Machine-learning estimates (not calculations).

Task: estimate the ML-r²SCAN result for MnNi2Rh3 in #65.
Answer: figure of merit ρλ along the optimal transport axis 7.6 ×10⁻¹⁶ Ω m²

Q: What does ML-r2SCAN+rVV10 give for Fe4GeP3 in #6?
A: The figure of merit ρλ along the optimal transport axis is 21.3 ×10⁻¹⁶ Ω m².

Task: estimate the ML-r²SCAN result for Ca2HfTaAl2Pt2 in #25.
Answer: figure of merit ρλ along the optimal transport axis 16.3 ×10⁻¹⁶ Ω m²

Q: What does ML-r2SCAN+rVV10 give for Np5SnSe4 in #87?
A: The figure of merit ρλ along the optimal transport axis is 27.3 ×10⁻¹⁶ Ω m².

Q: What does ML-r²SCAN give for LaCaScZn in #99?
A: The figure of merit ρλ along the optimal transport axis is 19.9 ×10⁻¹⁶ Ω m².

Q: What does ML-r²SCAN give for Ir4Zn3Ge in #47?
A: The figure of merit ρλ along the optimal transport axis is 10.8 ×10⁻¹⁶ Ω m².

Task: estimate the ML-r²SCAN result for Y2AgAl3 in #69.
Answer: figure of merit ρλ along the optimal transport axis 13.5 ×10⁻¹⁶ Ω m²

Q: What does ML-r²SCAN give for ZrFeCo2 in #166?
A: The figure of merit ρλ along the optimal transport axis is 16.1 ×10⁻¹⁶ Ω m².

Q: What does ML-r²SCAN give for Sc6PtTe2 in #189?
A: The figure of merit ρλ along the optimal transport axis is 12.1 ×10⁻¹⁶ Ω m².

Task: estimate the ML-r²SCAN result for TiRu4Ga5 in #164.
Answer: figure of merit ρλ along the optimal transport axis 12.0 ×10⁻¹⁶ Ω m²

Task: estimate the ML-r²SCAN result for Sc5Ge2S3 in #139.
Answer: figure of merit ρλ along the optimal transport axis 23.1 ×10⁻¹⁶ Ω m²

Q: What does ML-r²SCAN give for Y2NiSb2 in #115?
A: The figure of merit ρλ along the optimal transport axis is 81 ×10⁻¹⁶ Ω m².

Q: What does ML-r²SCAN give for Si2WAu in P4/mmm?
A: The figure of merit ρλ along the optimal transport axis is 11.5 ×10⁻¹⁶ Ω m².

Q: What does ML-r²SCAN give for MgRh4Hf3 in P4/mmm?
A: The figure of merit ρλ along the optimal transport axis is 9.2 ×10⁻¹⁶ Ω m².

Task: estimate the ML-r²SCAN result for Mg4Ir3Ge in #8.
Answer: figure of merit ρλ along the optimal transport axis 14.0 ×10⁻¹⁶ Ω m²

Task: estimate the ML-r²SCAN result for SrNbPd in Cmcm.
Answer: figure of merit ρλ along the optimal transport axis 11.9 ×10⁻¹⁶ Ω m²

Q: What does ML-r²SCAN give for Mn3Ru in #74?
A: The figure of merit ρλ along the optimal transport axis is 12.8 ×10⁻¹⁶ Ω m².

Task: estimate the ML-r²SCAN result for Ba3Sr2Zn30Cu5 in P4/mmm.
Answer: figure of merit ρλ along the optimal transport axis 14.2 ×10⁻¹⁶ Ω m²

Task: estimate the ML-r²SCAN result for Y3W2Mn3 in Immm.
Answer: figure of merit ρλ along the optimal transport axis 15.7 ×10⁻¹⁶ Ω m²

Q: What does ML-r²SCAN give for SrTc4As2 in Cmmm?
A: The figure of merit ρλ along the optimal transport axis is 11.6 ×10⁻¹⁶ Ω m².

Task: estimate the ML-r²SCAN result for YAg6Ge2 in P4/mmm.
Answer: figure of merit ρλ along the optimal transport axis 14.2 ×10⁻¹⁶ Ω m²

Q: What does ML-r²SCAN give for Al5In5Co3Pt2 in #10?
A: The figure of merit ρλ along the optimal transport axis is 17.1 ×10⁻¹⁶ Ω m².

Task: estimate the ML-r²SCAN result for MgNiSn in #70.
Answer: figure of merit ρλ along the optimal transport axis 16.1 ×10⁻¹⁶ Ω m²

Task: estimate the ML-r²SCAN result for Y2Fe2Al in #15.
Answer: figure of merit ρλ along the optimal transport axis 25.1 ×10⁻¹⁶ Ω m²